ML-r2SCAN+rVV10 on a learned potential's paths gives Se vacancy hopping in As2Se3 (space group Pnma, #62) (ion charge: -2, path: the easiest) an E_mig of 0.60 eV.
ML-r²SCAN gives TbCuSb2 (space group P4/nmm, #129) a ΔE_f of -0.71 eV/atom.
ML-r2SCAN+rVV10 predicts that a ZrTe2 contact to InSe monolayer has a work of separation without relaxation of 0.26 J/m².
ML-r2SCAN with HSE06 band edges predicts that a B-on-As antisite defect (B_As) in BAs (space group P6_3mc, #186) (growth conditions giving the lowest defect formation energy) (remark: further charges may be stable) has a formation energy (E_F = E_g/2) of 1.94 eV.
ML-r²SCAN predicts that Sc6SO12 (space group R-3, #148) has an ε_∞ of 4.37.
ML-r2SCAN+rVV10 gives S24H26N4 (space group P-1, #2) a ΔE_f of -0.17 eV/atom.
ML-PBEsol predicts that SrSc3As3 (space group R-3c, #167) has a bulk modulus of 57 GPa.
ML-r2SCAN+rVV10 with HSE06 band edges predicts that anti-PbCl2-type Cs2S (100) on an orthorhombic Ca2Sn (001) substrate has a valence band offset of the film with respect to the substrate of -2.81 eV.
ML-r2SCAN+rVV10 with HSE06 band edges gives a Ni (100) contact to MoSi2N4 monolayer (remark: this method failed a lab check) a φ_Bn of 0.01 eV.
ML-r²SCAN gives Lu3PtAl3Ge2 (space group P-62m, #189) (remark: without LO-TO splitting) a highest phonon wavenumber at q = 0 (without LO–TO splitting) of 339 cm⁻¹.
ML-r2SCAN+rVV10 gives Pnma NiGe(001) on Fm-3m GeTe(111), fit 2 (remark: this method failed a lab check) an ideal work of separation (W_sep) of 1.22 J/m².
ML-r2SCAN+rVV10 with HSE06 band edges gives F-43m GaSb(110) on Pbam Ca2SnO4(101) a valence band offset of the film with respect to the substrate of 3.11 eV.
ML-r2SCAN with HSE06 band edges gives interstitial O in Bi3OsO7 (space group P21) (in the growth that favours it most) (remark: further charges may be stable) a formation energy (E_F = E_g/2) of 1.23 eV.
ML-r2SCAN+rVV10 gives AgCuHgRhSe4 (space group I-4, #82) a shear modulus of 12.8 GPa.
ML-r²SCAN predicts that K2EuTa5O15 (space group Pbam, #55) has a hole mass of 5.0 m_0.
an ML model of a learned potential gives Se-Ge-Sb-Ga glass (8 at.% Ge, 8 at.% Sb and 6 at.% Ga, balance Se) a ρ of 4.41 g/cc.
ML-r2SCAN+rVV10 predicts that a neutral Cs monovacancy (V_Cs) in Cs2AgAs (space group Cmcm, #63) (Cs-rich) has an E_f of 1.78 eV.
ML-r²SCAN predicts that Sr3Hg2 (space group P4/mbm, #127) has a ΔE_f of -0.45 eV/atom.
ML-r²SCAN gives Sr3Hf in contact with a-HfO2, interfacial oxygen 4.5 nm⁻² (remark: a learned potential made the glass; this method failed a lab check) an eWF of 3.27 eV.
ML-HSE06 gives LiZnSI (space group R3m, #160) an estimated band gap E_g of 3.27 eV.
ML-r2SCAN+rVV10 with HSE06 band edges gives trigonal BaMg2As2 (0001) on a rhombohedral Al2O3 (0001) substrate a valence band offset of the film with respect to the substrate of 4.02 eV.
ML-r²SCAN predicts that a pair of Au_Mn and Mn_Au antisite defects in Mn3Pd3Au2 (space group Pmmm, #47) (charge: 0) has a formation energy of a close antisite pair of 0.10 eV.
ML-r2SCAN+rVV10 with HSE06 band edges predicts that chalcopyrite MgGeAs2 (001) on an orthorhombic Ta3N5 (001) substrate has a valence band offset of the film with respect to the substrate of 1.45 eV.
ML-r2SCAN+rVV10 with HSE06 band edges gives Fm-3m KCl(100) on F-43m SiC(110) a valence band offset of the film with respect to the substrate of -2.78 eV.
ML-r²SCAN gives Ba8Cr2W2N5 (space group Fm-3m, #225) an estimated band gap E_g of 0.00 eV.
an ML model of a learned potential predicts that As-S-Se-Si glass (32 at.% S, 14 at.% Se and 11 at.% Si, balance As) has a ρ of 3.21 g/cc.
ML-r²SCAN gives NaAuP2 (space group C2/c) a hole mass of 0.37 m_0.
ML-r2SCAN+rVV10 with HSE06 band edges predicts that cubic SrTiO3 (110) on a hexagonal PbI2 (0001) [4H polytype] substrate, coincidence cell 2 has a valence band offset of the film with respect to the substrate of -0.52 eV.
ML-r²SCAN predicts that Bi3Ge2 (space group P-1, #2) has an estimated band gap E_g of 0.00 eV.
ML-r2SCAN+rVV10 predicts that Li6Te2S (space group I4/mmm, #139) (300 K) has a κ_L (isotopically pure) of 2.93 W/(m·K).
ML-r²SCAN predicts that K3Sc(BO3)2 (space group P-3m1, #164) has a bulk modulus of 73 GPa.
ML-r2SCAN+rVV10 predicts that a film of tetragonal ZnGeAs2 (110) on Ba2HfO4 (001) (I4/mmm) (remark: this method failed a lab check) has an ideal work of separation (W_sep) of 0.61 J/m².